Approximate values: calculated results with some random noise added.

We consider the Al₀.₂₅Ga₀.₇₅N/GaN(0001) interface, for which the approximate DFT-HSE06 conduction band step from GaN to Al₀.₂₅Ga₀.₇₅N is about 0.27 eV.
Estimated conduction band step from Ge to In₀.₀₆₂₅Al₀.₉₃₇₅As for the interface of Ge with InₓAl₁₋ₓAs (x = 0.0625) grown on GaAs(110) (remark: this method failed a lab check: barrier for electrons) (approximate HSE06+SOC): -0.17 eV.
[approximate r2SCAN+rVV10 with HSE06 band edges] The conduction band step from ZnSnAs₂ to PbZrO₃ for a film of PbZrO₃(001) on ZnSnAs₂(100) is 0.8 eV.
The metastable charge-state transition level (+2/+1) under the CBM that approximate DFT-HSE06 assigns to the (Hᵢ–Hᵢ) defect complex in sapphire (aluminum oxide) is 1.47 eV.
The approximate DFT-r2SCAN ΔE_m for migration in the (0 0 1) plane for C migration by the vacancy mechanism in La2O3 (P-3m1, hexagonal, on O's site, paired with a vacancy of O, charge 0) is 0.89 eV.
Estimated energy change on segregation from the bulk for substitutional S on Si site 6 (4 Ti and 3 Si neighbours) in plane 1 of the a-Ti₀.₅₀Si₀.₅₀/Si contact (wide sample 1) (approximate r2SCAN (VASP, unrelaxed)): about -0.90 eV.
Modelling crystalline HfTaN₂ on an Al₂O₃ substrate (remark: a learned potential made the glass) with approximate DFT-r2SCAN, one finds that the unrelaxed work of separation is about 1.26 J/m².
Within approximate DFT-HSE06, the complex binding energy for neutral defects (energy cost of separating the pair) for Sb on Si's site next to Sb on Si's site in diamond cubic Si (Fd-3m) comes to -0.55 eV.
If you need the ΔE_m for migration in the (0 0 1) plane for Mn migration by the interstitial mechanism in InGaAs2 (P-4m2, ordered zinc-blende, charge +2, unpaired electrons: 5), approximate DFT-HSE06 gives 0.9 eV.
Estimated complex binding energy for neutral defects (energy cost of separating the pair) for the (Vac_O–Sc_Mg) defect complex in magnesia (MgO) (approximate DFT-HSE06): 0.5 eV.
Approximate DFT-r2SCAN | the W Σ7(123) GB with interstitial B at site 2 | E_seg per defect | -3.60 eV
Q: What is the approximate DFT-HSE06 metastable charge-state transition level (−1/−2) under the CBM for Al on Zn's site next to Cl on Te's site in ZnTe (F-43m) (remark: Al_Zn–Cl_Te(-2) can rearrange into a lower defect; the host may rearrange around Al_Zn–Cl_Te(-2); Al_Zn–Cl_Te can rearrange into a lower defect)? A: -0.06 eV.
Entry for sulfur substituted for arsenic at the interface of In₀.₂₅Ga₀.₇₅As grown on GaAs(001) (0.78×10¹⁴ per cm²): approximate DFT-r2SCAN energy of segregation to the interface from within In₀.₂₅Ga₀.₇₅As = -0.02 eV.
For the conduction band step from Cu₂WS₄ to ZrSe₃ of ZrSe3 on Cu2WS4, approximate r2SCAN+rVV10 with HSE06 band edges yields about -0.31 eV.
We consider the (Sr_Zr–N_O) defect complex in m-zirconium dioxide, for which the approximate DFT-r2SCAN E(d = 4.4 Å) − E(nearest pair) for q = -3 (lowest found) is -0.61 eV.
We consider the (Si_Ga–Si_Ga) defect complex in gallium(III) phosphide (GaP), for which the approximate DFT-HSE06 charge-state transition level (+1/0) referenced to the VBM is about 2.2 eV.
Entry for the Ti–vacancy pair moving on the Pt sublattice in platinum (Pt) (remark: The lowest form has the vacancy as far from the guest as the definition allows, so they may repel, and be kept together only by the definition): approximate DFT-r2SCAN migration barrier for 3D percolation = 1.8 eV.
The approximate DFT-r2SCAN value of the vacancy formation energy (VFE) for the Al–vacancy pair moving on the Ag sublattice in elemental silver (Ag) is 0.6 eV.
